# Machine-learning estimates for real and hypothetical materials

According to ML-DFT-r2SCAN, orthorhombic Tb2HfSe5 in Pnma, orthorhombic has an energy offset of the second conduction band from the first of 0.2 eV.

At the ML-DFT-r2SCAN level, BaNi2O3 in I41/amd shows an energy offset of the second conduction band from the first of 0.1 eV.

At the ML-DFT-r2SCAN level, orthorhombic Cd2GaF7 in Pnma, orthorhombic shows an energy offset of the second conduction band from the first of 1.8 eV.

According to ML-r2SCAN+rVV10, CdSe2O6F2 in P-3 has an energy offset of the second conduction band from the first of 2.1 eV.

At the ML-DFT-r2SCAN level, Sr3P2 in P42/nmc shows an energy offset of the second conduction band from the first of 0.2 eV.

According to ML-r2SCAN+rVV10, C12H12Hg2O14Rb2 in P-1 has an energy offset of the second conduction band from the first of 0.1 eV.

According to ML-r2SCAN+rVV10, triclinic RePtO4N3H6 in P-1, triclinic has an energy offset of the second conduction band from the first of 0.2 eV.

At the ML-DFT-r2SCAN level, orthorhombic LaScSe3 in Pnma, orthorhombic shows an energy offset of the second conduction band from the first of 0.2 eV.

At the ML-r2SCAN+rVV10 level, tetragonal ordered Ba0.5Ca0.5Te in P4/mmm, tetragonal shows an energy offset of the second conduction band from the first of 0.1 eV.

According to ML-r2SCAN+rVV10, monoclinic C4H2CsF3O4 in P21/c, monoclinic has an energy offset of the second conduction band from the first of 0.0 eV.

At the ML-DFT-r2SCAN level, monoclinic CaHfSiO5 in C2/c, monoclinic shows an energy offset of the second conduction band from the first of 0.3 eV.

According to ML-DFT-r2SCAN, KHf2(VO4)3 in R-3c has an energy offset of the second conduction band from the first of 0.0 eV.

According to ML-r2SCAN+rVV10, orthorhombic BaCaHgSb2 in Cmc21, orthorhombic has an energy offset of the second conduction band from the first of 0.5 eV.

At the ML-r2SCAN+rVV10 level, cubic Na4Li7CuP4 in P-43m, cubic shows an energy offset of the second conduction band from the first of 0.3 eV.

At the ML-r2SCAN+rVV10 level, Cs2GeCeSe4 in P2/m shows an energy offset of the second conduction band from the first of 0.0 eV.

At the ML-r2SCAN+rVV10 level, TeAs4Se8 in F-43m shows an energy offset of the second conduction band from the first of 0.2 eV.

According to ML-DFT-r2SCAN, RbBa2TaO5 in Immm has an energy offset of the second conduction band from the first of 0.5 eV.

According to ML-r2SCAN+rVV10, orthorhombic Na2ZnGe2Se6 in Pna21, orthorhombic has an energy offset of the second conduction band from the first of 0.1 eV.

At the ML-r2SCAN+rVV10 level, monoclinic FrPaOS2 in P21/m, monoclinic shows an energy offset of the second conduction band from the first of 0.0 eV.

According to ML-DFT-r2SCAN, monoclinic AgPbScS3 in P21/c, monoclinic has an energy offset of the second conduction band from the first of 0.1 eV.

At the ML-r2SCAN+rVV10 level, Ba6H11BrO3 in P21 shows an energy offset of the second conduction band from the first of 0.1 eV.

At the ML-DFT-r2SCAN level, monoclinic Rb5ClO6 in C2/m, monoclinic shows an energy offset of the second conduction band from the first of 2.2 eV.

According to ML-DFT-r2SCAN, rhombohedral GdAu3O6 in R-3, rhombohedral has an energy offset of the second conduction band from the first of 0.2 eV.

According to ML-r2SCAN+rVV10, triclinic C10H5ClF2N2OSe in P-1, triclinic has an energy offset of the second conduction band from the first of 0.1 eV.